According to ML-r²SCAN, quasi-harmonic to first order, In7GaAg6Bi5 (space group Cm) has a r2SCAN-calculated average linear thermal expansivity at room temperature of 20.4 ×10⁻⁶ K⁻¹.
At the ML-r2SCAN level, Yb3Y3Bi10O24 (space group P21/m) shows an orientation-averaged linear expansion coefficient α(300 K) of 7.7 ×10⁻⁶ K⁻¹.
At the ML-r²SCAN, quasi-harmonic to first order level, La3MnCo8 (space group R3m) shows a r2SCAN-calculated average linear thermal expansivity at room temperature of 15.8 ×10⁻⁶ K⁻¹.
According to ML-r²SCAN, quasi-harmonic to first order, CaRh2Sb2 (space group P4/nmm) has a r2SCAN-calculated average linear thermal expansivity at room temperature of 12.6 ×10⁻⁶ K⁻¹.
According to ML-r²SCAN, quasi-harmonic to first order, Sm4Lu2O9 (space group C2/m) has a r2SCAN-calculated average linear thermal expansivity at room temperature of 6.9 ×10⁻⁶ K⁻¹.
According to ML-r2SCAN, Mn6Cu16Si7 (space group Fm-3m) has an orientation-averaged linear expansion coefficient α(300 K) of 15.0 ×10⁻⁶ K⁻¹.
At the ML-r²SCAN, quasi-harmonic to first order level, Ho2MgTiO6 (space group P21/c) shows a r2SCAN-calculated average linear thermal expansivity at room temperature of 8.4 ×10⁻⁶ K⁻¹.
According to ML-r²SCAN, quasi-harmonic to first order, AlSbO4 (space group I-4m2) has a r2SCAN-calculated average linear thermal expansivity at room temperature of 3.1 ×10⁻⁶ K⁻¹.
According to ML-r2SCAN, B4Sc5 (space group I4/m) has an orientation-averaged linear expansion coefficient α(300 K) of 8.0 ×10⁻⁶ K⁻¹.
According to ML-r2SCAN, Ta2V4Fe3N4 (space group I4/m) has an orientation-averaged linear expansion coefficient α(300 K) of 6.8 ×10⁻⁶ K⁻¹.
At the ML-r²SCAN, quasi-harmonic to first order level, AlN2 (space group Pa-3) shows a r2SCAN-calculated average linear thermal expansivity at room temperature of 5.4 ×10⁻⁶ K⁻¹.
At the ML-r2SCAN level, Sr2TeO4 (space group I41/acd) shows an orientation-averaged linear expansion coefficient α(300 K) of 14.0 ×10⁻⁶ K⁻¹.
According to ML-r2SCAN, PtIn5 (space group P1) has an orientation-averaged linear expansion coefficient α(300 K) of 17.7 ×10⁻⁶ K⁻¹.
According to ML-r²SCAN, quasi-harmonic to first order, K2Na3B3 (space group Pmmm) has a r2SCAN-calculated average linear thermal expansivity at room temperature of 31.7 ×10⁻⁶ K⁻¹.
At the ML-r²SCAN+rVV10 level, CS2 (space group P-3m1) shows an orientation-averaged linear expansion coefficient α(300 K) of 25.0 ×10⁻⁶ K⁻¹.
At the ML-r²SCAN+rVV10, quasi-harmonic to first order level, K3MnSnPt3Se8 (space group R-3c) shows a r2SCAN-calculated average linear thermal expansivity at room temperature of 16.3 ×10⁻⁶ K⁻¹.
At the ML-r²SCAN, quasi-harmonic to first order level, TaIn2Ir7 (space group Pm-3m) shows a r2SCAN-calculated average linear thermal expansivity at room temperature of 7.7 ×10⁻⁶ K⁻¹.
According to ML-r2SCAN, Mg2FeSiS4 (space group Pmn21) has an orientation-averaged linear expansion coefficient α(300 K) of 6.3 ×10⁻⁶ K⁻¹.
At the ML-r2SCAN level, Ge(SeO4)2 (space group P-3) shows an orientation-averaged linear expansion coefficient α(300 K) of 13.8 ×10⁻⁶ K⁻¹.
At the ML-r2SCAN level, NiCo (space group Pm-3m) shows an orientation-averaged linear expansion coefficient α(300 K) of 10.8 ×10⁻⁶ K⁻¹.
According to ML-r²SCAN, quasi-harmonic to first order, InNi4Pt8 (space group I4/mmm) has a r2SCAN-calculated average linear thermal expansivity at room temperature of 10.6 ×10⁻⁶ K⁻¹.
At the ML-r2SCAN level, La5Au2Sb (space group I4/mcm) shows an orientation-averaged linear expansion coefficient α(300 K) of 13.6 ×10⁻⁶ K⁻¹.
At the ML-r²SCAN, quasi-harmonic to first order level, InZr3N2 (space group P63/mmc) shows a r2SCAN-calculated average linear thermal expansivity at room temperature of 8.0 ×10⁻⁶ K⁻¹.
According to ML-r²SCAN+rVV10, Ta17Sb3Se4 (space group Pmmn) has an orientation-averaged linear expansion coefficient α(300 K) of 8.6 ×10⁻⁶ K⁻¹.
At the ML-r2SCAN level, Ru16Rh7 (space group I-43m) shows an orientation-averaged linear expansion coefficient α(300 K) of 7.3 ×10⁻⁶ K⁻¹.
According to ML-r²SCAN, quasi-harmonic to first order, Ca2V2O7 (space group C2/c) has a r2SCAN-calculated average linear thermal expansivity at room temperature of 4.6 ×10⁻⁶ K⁻¹.
According to ML-r²SCAN, quasi-harmonic to first order, YCoC (space group Pmmm) has a r2SCAN-calculated average linear thermal expansivity at room temperature of 5.8 ×10⁻⁶ K⁻¹.
At the ML-r2SCAN level, V2B2C (space group I-43m) shows an orientation-averaged linear expansion coefficient α(300 K) of 5.6 ×10⁻⁶ K⁻¹.
At the ML-r2SCAN level, GaZr2SiTe2 (space group P-4m2) shows an orientation-averaged linear expansion coefficient α(300 K) of 11.6 ×10⁻⁶ K⁻¹.
At the ML-r²SCAN, quasi-harmonic to first order level, Nb5Ni24 (space group I-43m) shows a r2SCAN-calculated average linear thermal expansivity at room temperature of 9.6 ×10⁻⁶ K⁻¹.
At the ML-r²SCAN, quasi-harmonic to first order level, LuZn11 (space group Pm-3m) shows a r2SCAN-calculated average linear thermal expansivity at room temperature of 18.1 ×10⁻⁶ K⁻¹.
According to ML-r2SCAN, Cd8Ag2Te2Se9S (space group P21) has an orientation-averaged linear expansion coefficient α(300 K) of 5.8 ×10⁻⁶ K⁻¹.